Estimates, from a fitted model

ML-estimated thermal conductivity [W/mK]:
CuCo0.83Sn1.17S4: 1.70
Cd3KAs3: 1.10
Cs2ZnGa2Te5: 0.76
SrFBaBiO3 (space group P4/nmm): 1.15
TlNaBr2: 0.474
MoTiNa2O6: 2.38
Zr0.79Ti0.21CoBi: 7.1
CrSnSe3: 1.64
Rb0.2K0.8LuW2O8: 2.81
ScSr3PrO6 (space group R-3c): 1.39
EuGeS2: 1.54
C7Cl4.85Br0.15: 2.86
SnGe4H8I4: 1.27
Fe2Ge2O7: 8.4
CaCd2Cl6: 1.35
Al0.64Ga0.36N: 31.8
AuCuSe (space group Cmc21): 0.75
KClOF4 (space group Pnma): 0.84
Fe4B2O9: 10.4
AgCoLiS2: 1.59
Bi4K6O9: 1.44
SrRb2O2: 1.62
SnCaBaO4 (space group Pnma): 2.86
FeSiV: 8.0
Cr2TaEu3O13: 2.82
TmFB: 13.4
KScTe2S8: 0.99
Al2Ag3RbSe5: 0.292
Ag3SbSe3: 0.258
Ga3Al5O12: 9.8
Nb2PtS6: 14.2
Cd0.91Cu0.09O: 4.34